Machine-learning estimates, not calculations

According to ML-predicted r2SCAN+rVV10, the GaPO₄ (01−12) (berlinite structure)–Li (110) interface (remark: this method failed a lab check: a work of adhesion's change between two substrates) has a separation work of 2.4 J m⁻².
According to ML-predicted r2SCAN+rVV10, Im-3m Mo(110) on P-3m1 ZrTe2(0001) has an ideal work of separation (W_sep) of 1.6 J m⁻².
At the ML-predicted r2SCAN+rVV10 level, the Fm-3m K₂O (111)/R-3m RbTmS₂ (10-11) interface shows an ideal work of separation (W_sep) of 0.4 J m⁻².
According to ML-predicted r2SCAN+rVV10, the Im-3m Cr (100)/Pnma Nb₂C (100) interface has an ideal work of separation (W_sep) of 3.6 J m⁻².
According to ML-predicted r2SCAN+rVV10, the Pm-3n W (100)/P-3m1 Ta₂C (0001) interface has an ideal work of separation (W_sep) of 5.9 J m⁻².
At the ML-predicted r2SCAN+rVV10 level, P42/mnm CoGa3(111) on P6322 Ni3N(0001) shows an ideal work of separation (W_sep) of 3.4 J m⁻².
According to ML-predicted r2SCAN+rVV10, the I4/mmm In (101)/Pm-3m ErMg (110) interface has an ideal work of separation (W_sep) of 2 J m⁻².
At the ML-predicted r2SCAN+rVV10 level, the P6₃/mcm Hf₅Ge₃ (10-11)/Fm-3m ThO₂ (110) interface (remark: this method failed a lab check: work of separation) shows an ideal work of separation (W_sep) of 1.7 J m⁻².
According to ML-predicted r2SCAN+rVV10, the R-3m KErS₂ (0001)/Amm2 BaTiO₃ (100) interface has an ideal work of separation (W_sep) of 0.6 J m⁻².
At the ML-predicted r2SCAN+rVV10 level, the P6₃/mmc MgMoN₂ (10-12)/Pbam PbZrO₃ (001) interface shows an ideal work of separation (W_sep) of 2.1 J m⁻².
According to ML-predicted r2SCAN+rVV10, R-3m Bi(0001) on I4/mmm La2BiO2(101) has an ideal work of separation (W_sep) of 0.6 J m⁻².
At the ML-predicted r2SCAN+rVV10 level, the P6/mmm MgB₂ (10-11)/P6₃/mmc Ru (0001) interface shows an ideal work of separation (W_sep) of 3.8 J m⁻².